Machine-learning estimates, not calculations

ML-predicted r2SCAN+rVV10 run on Pm-3n Nb3Sn(110)/Fm-3m La(110) interface finished: work of separation = 3.01 J/m²
ML-predicted r2SCAN+rVV10 run on C2/m TaAs2(10-1)/P63/mmc Ru(10-11) interface finished: work of separation = 3.35 J/m²
ML-predicted r2SCAN+rVV10 run on Fm-3m MgO(100)/F-43m VFeSb(100) interface finished: work of separation = 1.14 J/m²
ML-predicted r2SCAN+rVV10 run on P63/mmc CuS(0001) on Fm-3m BaF2(111) (remark: this method failed a lab check: work of separation) finished: work of separation = 0.46 J/m²
ML-predicted r2SCAN+rVV10 run on P63/mmc C(0001)/Pnma TiSi(210) interface finished: work of separation = 0.3 J/m²
ML-predicted r2SCAN+rVV10 run on Pmmn Cu3Al(001)/Pm-3m MgPd(100) interface finished: work of separation = 3.14 J/m²
ML-predicted r2SCAN+rVV10 run on F-43m ScNiSb(110) on F-43m CdS(110) finished: work of separation = 1.91 J/m²
ML-predicted r2SCAN+rVV10 run on Pm-3m NdCd(110)/Fm-3m GeTe(100) interface (remark: this method failed a lab check: work of separation) finished: work of separation = 1.55 J/m²